This document contains no calculations or measurements, only machine-learned estimates of what each named method would give. Some random noise has been added.

In this work, the relaxed film-substrate work of separation for the Pt (111)/ZnO (11-20) stack with H at a coverage of 0.92 ML between the layers (remark: this method failed a lab check: a work of adhesion's change between two substrates) at the ML-estimated r2SCAN+rVV10 level is 2.0 J/m².
For the separation energy per unit area (after relaxation, impurity kept on the side that minimizes the energy) for the Ni (111)/Y2SiO5 (-111) junction incorporating H at a coverage of 0.31 ML (remark: this method failed a lab check: a work of adhesion's change between two substrates), the ML-estimated r2SCAN+rVV10 value is 1.1 J/m².
If you need the work of separation for the TiAl (101)/CaZrO3 (001) stack with 9.8e14 S atoms per square centimetre between the layers (remark: this method failed a lab check: a work of adhesion's change between two substrates), ML-estimated r2SCAN+rVV10 gives about 0.9 J/m².
For IrO2 (101) covered first with Cr at a coverage of 1.08 ML and then with Ag (001) (remark: not checked against measurements), we find the ML-estimated DFT-r2SCAN relaxed adhesion energy (work per area to split the interface, minimized over which surface keeps the impurity) to be 2.00 J/m².
Property: relaxed work of separation; system: the Pd (001)/IrO2 (110) stack with 1.4e15 B atoms per square centimetre between the layers (remark: not checked against measurements); ML-estimated DFT-r2SCAN value: 2.7 J/m².
ML-estimated r2SCAN+rVV10 | Fe (110)/RuSi (110) with Cl at a coverage of 2/3 ML between film and substrate (remark: this method has passed no lab check, and failed one on pairs that react) | work of separation after relaxation | about 0.7 J/m²
Question: For Bi (0001) on OsB2 (110) with 12.7 S atoms per square nanometre where the two meet (remark: this method has passed no lab check, and failed one on pairs that react), what is the work of adhesion (energy per area to part the interface into relaxed surfaces, leaving the impurity where the energy is lower) in ML-estimated r2SCAN+rVV10? Answer: about 0.5 J/m².
Within ML-estimated r2SCAN+rVV10, the film-substrate work of separation (including relaxation, with the impurity remaining on the surface where it is more stable) for the Sn (100)/HfSi2 (111) junction incorporating N at a coverage of 1.33 ML (remark: this method has passed no lab check, and failed one on pairs that react) comes to 0.7 J/m².
ML-estimated r2SCAN+rVV10 | the Li (110)/HfC (110) junction incorporating Zr impurities at 9.3e14 cm⁻² (remark: this method has passed no lab check, and failed one on pairs that react) | work of separation | 1.9 J/m²
ML-estimated DFT-r2SCAN predicts the film-substrate work of separation (including relaxation, with the impurity remaining on the surface where it is more stable) for an overlayer of Cr (110) on rock salt-type TaN (110) with 2.4 atoms/nm² of P at the buried interface (remark: not checked against measurements) to be 3.95 J/m².
For a system consisting of TiN (001) covered first with 7.5 atoms/nm² of O and then with Ni (001) (remark: this method has passed no lab check, and failed one on pairs that react), the ML-estimated r2SCAN+rVV10 relaxed work of separation is about 2.5 J/m².
Property: interfacial work of separation (both surfaces relaxed, impurity retained by the one that binds it more strongly); system: Cu (001)/corundum-type Al2O3 (0001) with 8.5 atoms/nm² of N between film and substrate (remark: not checked against measurements); ML-estimated DFT-r2SCAN value: 0.46 J/m².
Question: For an overlayer of Pt (001) on PtCoO2 (01-12) with H at a coverage of 0.44 ML at the buried interface (remark: this method has passed no lab check, and failed one on pairs that react), what is the relaxed separation energy per unit area in ML-estimated r2SCAN+rVV10? Answer: 1.80 J/m².
